Compound; Space group; Case; Theory; Remark; Result
Au6 Cs2 Rb1 Sb6 Sr3; P2_1; -; ML-DFT-r2SCAN; -; volume per atom 32.0 Å³ per atom
Co1 F6 Ge1; R-3; -; ML-r²SCAN+U and HSE06; -; strongest IR peak position 570 cm^-1
Nb5Pd4B2 (niobium palladium boride); P4/mbm; -; ML-DFT-r2SCAN; -; Young's modulus 211 GPa
Rb2LiLuSb2 (rubidium lithium lutetium antimonide); Ibam; -; ML-r²SCAN+rVV10 shifted to the HSE06 gap; -; Δn(λ → ∞) 0.173
F2 H1 In1; I4/mcm; H vacancy (V(H)); ML-DFT-HSE06; further charges may be stable; (0/+) level's depth below the conduction band minimum 1.59 eV
Pd8AuGa2 intermetallic; C2/m; -; ML-DFT-r2SCAN; -; L* 81.6
Sr4TiN4 (strontium titanium nitride); P2_1/c; -; ML-DFT-r2SCAN; -; Fröhlich polaron coupling constant for holes 3.3
Y3Pt2Ag; Cmmm; -; ML-DFT-r2SCAN; -; imaginary dielectric function ε_2 (interband only) at 1 eV 14.4